Estimated by a model fitted to DFT

hafnium oxide (HfO$_{2}$) in No. 14, diffusion of interstitial vanadium, monoclinic, charge state +5 | ML-HSE06 | migration barrier 2.14 eV
monoclinic ZrO2, first-neighbour pair formed by interstitial F and a single Re atom replacing Zr | surrogate HSE06 | charge-conserving binding energy for Re_Zr(+1) + F_i(-1) → Re_Zr–F_i(0) 0.33 eV
wurtzite GaN, W substituting for Ga directly beside Zr substituting for Ga | ML-HSE06 | binding energy (positive if they attract) (between neutral defects) 0.42 eV
SiC in F-43m, Fe(i) in the +3 charge state, 3C | ML-predicted HSE06 | activation energy for migration 3.07 eV
alpha-Al2O3, As at an O site paired with S at an O site | estimated HSE06 (remark: shallow levels aren't counted) | E(+3/+2) − E_VBM 1.79 eV
rutile GeO2 in P42/mnm, calcium atom occupying a germanium site next to interstitial copper | ML-HSE06 | binding energy with the Fermi level at the valence band's top 0.57 eV
diamond cubic Si in Fd-3m, Mn interstitial as a nearest neighbour of Ti occupying one Si site | ML-predicted HSE06 | neutral binding energy 0.4 eV
wurtzite AlN, Zr_Al-Be_i complex | estimated HSE06 (remark: shallow levels aren't counted) | +3/+1 level relative to the VBM 2.91 eV
diamond, Cu atom at an interstitial site beside a Ga atom occupying a C site | ML-predicted HSE06 (remark: shallow levels aren't counted) | transition level above valence band (0/-1) 4.75 eV
β-Ga2O3, interstitial Cr as a nearest neighbour of a single Ti atom replacing Ga | estimated HSE06 | binding energy at E_F = the conduction band's bottom 0.12 eV
HfZrO4 in Pc, S at a site normally held by O in the first coordination shell of the C-on-Hf substitution, an ordered alloy | ML-predicted HSE06 (remark: shallow levels aren't counted) | transition level above valence band (0/-2) 4.52 eV
alpha-quartz SiO2 in P3221, F_O-K_Si pair | ML-estimated HSE06 (remark: shallow levels aren't counted) | +1/0 ionization level above the VBM 1.02 eV